Y6SnGe2S3 in C2/m, (111) surface | ML-r2SCAN | work function Φ: 3.53 eV